the junction between In<sub>x</sub>Ga<sub>1−x</sub>P (x = 0.75) and ZnS<sub>1−x</sub>Te<sub>x</sub> (x = 0.3125) (substrate: Ge<sub>0.96875</sub>Sn<sub>0.03125</sub>(001)) was studied in ML-HSE06 + SOC (remark: this method failed a lab check), where its CBO (ZnS<sub>0.6875</sub>Te<sub>0.3125</sub> relative to In<sub>0.75</sub>Ga<sub>0.25</sub>P) equals 0.29 eV. Si0.125Ge0.875/Al0.5Ga0.5As0.5P0.4375Sb0.0625 on Si0.1875Ge0.8125(001) was studied in ML-HSE06 + SOC (remark: this method failed a lab check), where its CBO (Al<sub>0.5</sub>Ga<sub>0.5</sub>As<sub>0.5</sub>P<sub>0.4375</sub>Sb<sub>0.0625</sub> relative to Si<sub>0.125</sub>Ge<sub>0.875</sub>) equals 0.00 eV. Within ML-HSE06 + SOC, the junction between GaP and In<sub>0.1875</sub>Al<sub>0.6875</sub>Ga<sub>0.125</sub>P (substrate: GaAs(110)) (remark: this method failed a lab check) is found to have a CBO (In<sub>0.1875</sub>Al<sub>0.6875</sub>Ga<sub>0.125</sub>P relative to GaP) of -0.09 eV. the junction between Hg<sub>0.375</sub>Mg<sub>0.625</sub>Se<sub>0.0625</sub>Te<sub>0.9375</sub> and CdTe (substrate: CdTe(110)) was studied in ML-HSE06 + SOC (remark: this method failed a lab check), where its CBO (CdTe relative to Hg<sub>0.375</sub>Mg<sub>0.625</sub>Se<sub>0.0625</sub>Te<sub>0.9375</sub>) equals 0.09 eV. the junction between Al<sub>0.5625</sub>Ga<sub>0.4375</sub>P<sub>0.6875</sub>Sb<sub>0.3125</sub> and Si<sub>1−x</sub>Ge<sub>x</sub> (x = 0.3125) (substrate: Si<sub>0.875</sub>Ge<sub>0.125</sub>(001)) was studied in ML-HSE06 + SOC (remark: this method failed a lab check), where its CBO (Si<sub>0.6875</sub>Ge<sub>0.3125</sub> relative to Al<sub>0.5625</sub>Ga<sub>0.4375</sub>P<sub>0.6875</sub>Sb<sub>0.3125</sub>) equals -0.11 eV. Within ML-HSE06 + SOC, the junction between Hg<sub>x</sub>Mg<sub>1−x</sub>S (x = 0.0625) and Si<sub>0.5</sub>Ge<sub>0.375</sub>Sn<sub>0.125</sub> (substrate: In<sub>0.5625</sub>Ga<sub>0.4375</sub>P(001)) (remark: this method failed a lab check) is found to have a CBO (Si<sub>0.5</sub>Ge<sub>0.375</sub>Sn<sub>0.125</sub> relative to Hg<sub>0.0625</sub>Mg<sub>0.9375</sub>S) of -0.26 eV. Within ML-HSE06 + SOC, the junction between In<sub>0.3125</sub>Ga<sub>0.6875</sub>As<sub>0.5</sub>P<sub>0.5</sub> and Hg<sub>0.25</sub>Cd<sub>0.3125</sub>Mg<sub>0.4375</sub>Se (substrate: AlSb(001)) (remark: this method failed a lab check) is found to have a CBO (Hg<sub>0.25</sub>Cd<sub>0.3125</sub>Mg<sub>0.4375</sub>Se relative to In<sub>0.3125</sub>Ga<sub>0.6875</sub>As<sub>0.5</sub>P<sub>0.5</sub>) of 0.17 eV. InAs/InP0.5Sb0.5 on InAs(001) was studied in ML-HSE06 + SOC (remark: this method failed a lab check), where its CBO (InP<sub>0.5</sub>Sb<sub>0.5</sub> relative to InAs) equals 0.52 eV. Within ML-HSE06 + SOC, the junction between In<sub>0.0625</sub>Al<sub>0.875</sub>Ga<sub>0.0625</sub>N and Al<sub>x</sub>Ga<sub>1−x</sub>N (x = 0.8125) (substrate: Al<sub>0.8125</sub>Ga<sub>0.1875</sub>N(0001)) (remark: this method failed a lab check) is found to have a CBO (Al<sub>0.8125</sub>Ga<sub>0.1875</sub>N relative to In<sub>0.0625</sub>Al<sub>0.875</sub>Ga<sub>0.0625</sub>N) of 0.20 eV. the junction between InAs<sub>1−x</sub>P<sub>x</sub> (x = 0.0625) and InP (substrate: In<sub>0.5</sub>Ga<sub>0.5</sub>As(110)) was studied in ML-HSE06 + SOC (remark: this method failed a lab check), where its CBO (InP relative to InAs<sub>0.9375</sub>P<sub>0.0625</sub>) equals 0.37 eV. Within ML-HSE06 + SOC, AlAs/Al0.375Ga0.625As0.75P0.25 on GaAs(001) (remark: this method failed a lab check) is found to have a CBO (Al<sub>0.375</sub>Ga<sub>0.625</sub>As<sub>0.75</sub>P<sub>0.25</sub> relative to AlAs) of 0.21 eV. Within ML-HSE06 + SOC, the junction between ZnSe<sub>1−x</sub>Te<sub>x</sub> (x = 0.6875) and Si<sub>1−x</sub>Ge<sub>x</sub> (x = 0.21875) (substrate: InP(001)) (remark: this method failed a lab check) is found to have a CBO (Si<sub>0.78125</sub>Ge<sub>0.21875</sub> relative to ZnSe<sub>0.3125</sub>Te<sub>0.6875</sub>) of -0.94 eV.